We used a machine-learned model to estimate what the named method would give for every value below; these are not calculations or measurements. Some random noise has been added.

Surrogate r2SCAN puts the separation energy per unit area (after relaxation, impurity kept on the side that minimizes the energy) for an interface holding 7.4 atoms of C per square nanometre between Ru(0001) and MoO2(-101) (tugarinovite structure) (remark: not checked against measurements) at about 0.8 J/m².
Estimated film-substrate work of separation (including relaxation, with the impurity remaining on the surface where it is more stable) for an interface holding C at 0.45 monolayer coverage between Ni(111) and ZrSiO4(101) (zircon structure) (remark: this method failed a lab check: a work of adhesion's change between two substrates) (surrogate r2SCAN+rVV10): 1.19 J/m2.
For an interface holding 1.2e15 atoms/cm² of Mn between Ti(0001) and Ti-ended Mn5Si3-type Ti5Si3(10-11) (remark: not checked against measurements), surrogate r2SCAN gives the relaxed adhesion energy (work per area to split the interface, minimized over which surface keeps the impurity) as 5.10 J/m².
For the work of separation (relaxed separated slabs minus the joined interface, per unit area, with the impurity on its preferred side) for the Ta(110)/orthorhombic perovskite-type YAlO3(100) junction incorporating B at 3.9 atoms per nm² (remark: this method failed a lab check: a work of adhesion's change between two substrates), the surrogate r2SCAN+rVV10 value is about 1.9 J/m2.
Surrogate r2SCAN+rVV10 predicts the impurity-modified work of separation for the Cr(110)-on-orthorhombic perovskite-type NaTaO3(001) interface carrying N at 1/4 monolayer coverage (remark: this method failed a lab check: a work of adhesion's change between two substrates) to be 1.54 J/m².
Result for TiN(001)/FeB-type HfSi(111) with Ti at 5.2 atoms per nm² between film and substrate (remark: not checked against measurements), surrogate r2SCAN level, film-substrate work of separation (including relaxation, with the impurity remaining on the surface where it is more stable): about 1.7 J/m².
Using surrogate r2SCAN, we find that the work of separation for an overlayer of Ba(110) on ThO2(111) (fluorite structure) with F at 8.2 atoms per nm² at the buried interface (remark: not checked against measurements) is 0.6 J/m2.
If you need the relaxed work of separation for the Ir(111)/La2O3(0001) (A-type sesquioxide structure) boundary decorated with Al at a coverage of 1/3 ML (remark: this method failed a lab check: a work of adhesion's change between two substrates), surrogate r2SCAN+rVV10 gives 1.8 J/m².
Note on an interface holding 4.1 Mg atoms per square nanometre between Pt(111) and rock salt-type LiCl(110) (remark: this method failed a lab check: a work of adhesion's change between two substrates): relaxed separation work with surrogate r2SCAN+rVV10 is about 1.2 J/m2.
The surrogate r2SCAN+rVV10 functional places the work of adhesion (energy per area to part the interface into relaxed surfaces, leaving the impurity where the energy is lower) for a film of Au(111) on rock salt-type TiN(001) with S at an areal density of 5.6 nm^-2 at the interface (remark: this method has passed no lab check, and failed one on pairs that react) at 1.6 J/m2.
When an overlayer of Ag(111) on rhenium diboride-type ReB2(11-20) with N at a dose of 1.3e15 cm^-2 at the buried interface (remark: this method has passed no lab check, and failed one on pairs that react) is treated with surrogate r2SCAN+rVV10, the relaxed work of adhesion is 1.2 J/m2.
Surrogate r2SCAN+rVV10 predicts the impurity-modified work of separation for an interface holding O at an areal density of 4.3 nm^-2 between TiAl(101) and Ti-ended 211 MAX-type Ti2SnC(0001) (remark: this method has passed no lab check, and failed one on pairs that react) to be about 3.2 J/m2.
